# Predictions of a model fitted to DFT (not simulated directly)

With ML-r²SCAN with HSE06 band edges, we obtain for a Mg interstitial (Mg(i)) in AlF3 [R-3c, No. 167] (at the defect's most favorable μ limit) (remark: further charges may be stable) a formation energy with the Fermi level at midgap of -0.25 eV.
Calculations on the (111) face of PdNi7Al4 [Fm-3m, No. 225] with ML-RPBE yield an E_ads(H) from RPBE of -0.48 eV.